Surrogate-model predictions

| crystal | symmetry | system | theory | remark | charge-state transition level (3+/2+) under the CBM [eV] |
|---|---|---|---|---|---|
| ZnGaInO4 | P2/m | titanium–arsenic complex (Ti_Zn–As_O), an ordered alloy | estimated HSE | shallow levels aren't counted | 1.8 |